# A fitted model's guesses for materials that may not exist

1. Fe3P3N7 [P2/c, monoclinic]: ML-DFT-r2SCAN electron polaron binding energy 145 meV